Estimated by a model fitted to DFT

Task: estimate the surrogate HSE06 result for a single Al atom replacing Ca paired with the Hf_Ca substitutional defect at nearest-neighbour distance in CaF2 in Fm-3m.
Answer: binding energy (attraction positive) for Al_Ca(+1) + Hf_Ca(0) → Al_Ca–Hf_Ca(+1) 0.72 eV

Task: estimate the ML-estimated HSE06 result for a Na_i interstitial beside Lu replacing a Hf atom in HfZrO4 in Pc (an ordered alloy) (remark: shallow levels aren't counted).
Answer: ε(+1/0) − E_V 0.46 eV

Q: What does surrogate HSE06 give for a C interstitial beside a Be atom at an interstitial site in alpha-Al2O3 in R-3c?
A: The binding energy at E_F = the valence band's top is -2.22 eV.

Q: What does ML-HSE06 give for a nearest-neighbor pair of interstitial manganese and boron in place of one indium atom in zinc-blende InP?
A: The binding energy associated with B_In(0) + Mn_i(+2) → B_In–Mn_i(+2) is 0.39 eV.